## GeFe2TeO8 (space group Cmmm, no. 65)
ML-r²SCAN+U results
vibrational free energy (200 K): 68.6 meV/atom

## FeCo2Ga4 (space group I4/mmm)
ML-r2SCAN meta-GGA results
resistivity times mean free path: 24.5 ×10⁻¹⁶ Ω m²

## NiIrCoNb (space group F-43m, no. 216)
ML-r2SCAN meta-GGA results
reflectance (dip in reflectance): 57.7 %

## Rb3Lu2Cl9 (space group R-3c), at 300 K
ML-r²SCAN+rVV10 results
median speed (heat carriers): 1.42 km/s

## Pt5Cd3 (space group Cmmm)
ML-r2SCAN meta-GGA results
Young's modulus: 150 GPa

## Ag3Pd9B5 (space group Cmcm)
ML-r2SCAN meta-GGA results
formation energy with spin-orbit coupling: -0.15 eV/atom

## LiTaSiO5 (space group C2/c)
ML-r²SCAN shifted to the HSE06 gap results
onset of direct absorption at 10 per μm: 6.03 eV

## AlGa2CuBa (space group I-4m2, no. 119)
ML-r2SCAN meta-GGA results
elastic constant (C11): 110 GPa

## Mn4MgO6 (space group P2_1, no. 4)
ML-r²SCAN+U results
Young's modulus: 149 GPa

## SnSrAg2S4 (space group Pc, no. 7)
ML-r²SCAN and r²SCAN+rVV10 results
highest polar longitudinal frequency: 370 cm-1

## Al6YBa (space group Pmm2, no. 25)
ML-r2SCAN meta-GGA results
bulk over shear modulus: 1.73

## MgK4As2 (space group R-3m, no. 166)
ML-r²SCAN+rVV10 and r²SCAN results
hole polaron binding: 88 meV

## Sr2Ge (space group Pnma, no. 62), (001) surface
ML-r2SCAN meta-GGA results
estimated gap at face: 0.34 eV

## Sn2SrTe3 (space group P-3m1, no. 164)
ML-r²SCAN+rVV10 results
vibrational free energy (298 K): -75 meV/atom

## Co12Cd2Sb7 (space group P-6, no. 174)
ML-r2SCAN meta-GGA results
hydrostatic bulk modulus: 121 GPa

## Pd3IrSi4 (space group R3, no. 146)
ML-r2SCAN meta-GGA results
cohesive energy with spin-orbit coupling: 5.20 eV/atom

## MoDyN4Br (space group C2/m, no. 12)
ML-r²SCAN shifted to the HSE06 gap results
birefringence at 589 nm: 0.46

## Mg8CdZn3Te12 (space group P1)
ML-r²SCAN+rVV10 shifted to the HSE06 gap results
refractive index at 589 nm: 2.60

## Bi2Cu4Sc3Sb5Se4O9 (space group Pmmn, no. 59)
ML-r²SCAN+rVV10 results
elastic constant (C33): 101 GPa

## Fe2Mg2O5 (space group Pna2_1, no. 33), neutral V_Mg, Mg-rich
ML-r2SCAN meta-GGA results
unrelaxed formation energy: 8.5 eV

## Zn3AsCl3 (space group Pm, no. 6)
ML-r²SCAN+rVV10 shifted to the HSE06 gap results
birefringence at long wavelengths: 0.064

## BiHg4Ba5Te2Se6 (space group C2/m, no. 12)
ML-r²SCAN+rVV10 results
density: 6.73 g/cm³

## ZnIr2La (space group P6_222, no. 180)
ML-r2SCAN meta-GGA results
resistivity times mean free path along best axis: 18.0 ×10⁻¹⁶ Ω m²

## CuCaBaS3 (space group C2/m, no. 12)
ML-r2SCAN meta-GGA results
Poisson ratio: 0.291